Formula  Symmetry  Method  Remark  Result
MnGaFe7Ag7  Imma, No. 74  ML-r2SCAN  -  predicted energy gap 0.00 eV
Fe–Nb–B metallic glass (75 at.% Fe, 3 at.% Nb and 22 at.% B)  -  ML-r2SCAN  a learned potential made the glass  formation energy 0.02 eV/atom
BaLaCr2O8  C2, No. 5  ML-r2SCAN  -  shear modulus 26.5 GPa
interface of InxAl1−xAs (x = 0.375) with InxGa1−xAs (x = 0.5) on a (001) In0.625Al0.375As substrate  -  ML-HSE06 + spin-orbit coupling  this method failed a lab check  ΔEc (In0.5Ga0.5As relative to In0.375Al0.625As) -0.68 eV
Sc2S3 (111) (Fddd)/Lu2O3 (100) (Ia-3)  -  ML-r²SCAN+rVV10  this method failed a lab check  W_sep 1.59 J/m2
NiGe (101) (Pnma)/CaSe (100) (Fm-3m) stack  -  ML-r²SCAN+rVV10 with HSE06 band edges  this method failed a lab check  Schottky barrier to the conduction band 1.13 eV
CoSi2 (110) (Fm-3m)/Ba3SiO5 (001) (I4/mcm) stack  -  ML-r²SCAN+rVV10 with HSE06 band edges  this method failed a lab check  Schottky barrier to the conduction band 3.26 eV
SrZr0.5Hf0.5O3/PbZr0.75Hf0.25O3 on BiInO3(001)  -  an ML model of a dielectric-dependent hybrid + spin-orbit coupling  this method failed a lab check  ΔEc (PbZr0.75Hf0.25O3 relative to SrZr0.5Hf0.5O3) -1.53 eV